- rhombohedral SrY3B2Ir2O13 in R-3: ML-DFT (r2SCAN) ab-plane hole mass 8.0 m_e
- orthorhombic EuTb2Te4 in Pnma: ML-DFT (r2SCAN) electron density-of-states effective mass 0.58 m_e
- NiB(111) deposited on c-BN(111)B: ML-r2SCAN+rVV10 interface dipole Δ -0.02 eV
- tetragonal Sr3Sc2H2O5 in I4/mmm: ML-DFT (r2SCAN) highest lattice vibrational frequency 1117 cm-1